# Values estimated by a neural network

With ML-r²SCAN with HSE06 band edges, we obtain for PtSn2 on Si(111), with segregated Cl (remark: this method failed a lab check) an n-type barrier height of 0.62 eV. Calculations on Sr<sub>5</sub>Si<sub>3</sub> on a BAs (110) substrate with ML-r²SCAN with HSE06 band edges (remark: this method failed a lab check) yield an n-type barrier height of 1.47 eV. Calculations on VB<sub>2</sub> on an AlGaN<sub>2</sub> (0001) substrate with ML-r²SCAN with HSE06 band edges (remark: this method failed a lab check) yield an n-type barrier height of 2.26 eV. Calculations on NbCr<sub>2</sub> on a 6H-SiC (000-1) substrate with ML-r²SCAN with HSE06 band edges (remark: this method failed a lab check) yield an n-type barrier height of 1.26 eV. With ML-r²SCAN with HSE06 band edges, we obtain for Sr<sub>5</sub>Si<sub>3</sub> on an InAlAs<sub>2</sub> (001) substrate (remark: this method failed a lab check) an n-type barrier height of 0.39 eV. Calculations on ZrSi on an AlN (10-10) substrate with ML-r²SCAN with HSE06 band edges (remark: this method failed a lab check) yield an n-type barrier height of 2.47 eV. Calculations on V3Ir on c-BN(110) with ML-r²SCAN with HSE06 band edges (remark: this method failed a lab check) yield an n-type barrier height of 3.01 eV. With ML-r²SCAN with HSE06 band edges, we obtain for NiSi on GaN(0001) (remark: this method failed a lab check) an n-type barrier height of 0.89 eV.